ML estimates for possibly hypothetical materials.

crystal; symmetry; system; method; result
Cu5MnFe6O13; P1, No. 1; -; ML-r2SCAN+U; max. atomic moment 4 Bohr magnetons
BaPdPt2Sr4; R-3m; -; ML-r²SCAN; Debye characteristic temperature 157 K
Ag2MgSiS4; Pc, No. 7; at T = 300 K; ML-r²SCAN; phonon thermal conductivity (κph) 0.6 W m⁻¹ K⁻¹
Sr7ZrSi2Pt4O21; R-3, No. 148; -; ML-r²SCAN; predicted direct-gap volume deformation potential aV -2.8 eV
ScGe3C2S2; P3m1, No. 156; -; ML-r²SCAN; predicted band gap with SOC 0.0 eV
CaSc5; P6/mmm, No. 191; -; ML-r²SCAN; Poisson's ratio ν 0.23
Y2MgSnGe; C2/m, No. 12; -; ML-r²SCAN; universal elastic anisotropy (AU) 0.27
SrIr4Mo4; P4_2/n, No. 86; -; ML-r²SCAN; root mean square (RMS) electron velocity on the Fermi surface 3.2 ×10⁵ m/s
Mn4B6O13; I-43m, No. 217; -; ML-r2SCAN+U; E_ZPE 108 meV/atom
SnN2S2O6F6; P-1; -; ML-r2SCAN+rVV10; phonon contribution to the Helmholtz free energy (T = 100 K) 85 meV/atom
TaCr3Ga2C2; P3m1, No. 156; -; ML-r²SCAN; bulk modulus of elasticity 149 GPa
Zr2Au2Ge3; Cmcm, No. 63; -; ML-r²SCAN; mass per unit volume 10 g/cc